Surrogate-model predictions

zinc blende GaP, Ca hopping between interstitial positions, charge state +2; surrogate r2SCAN; migration barrier 1.4 eV
zinc-blende SiGe (F-43m), S on Si's site next to interstitial O, an ordered alloy; ML-HSE06; binding energy (positive if they attract) (S_Si(0) + O_i(0) → S_Si–O_i(0)) 0.51 eV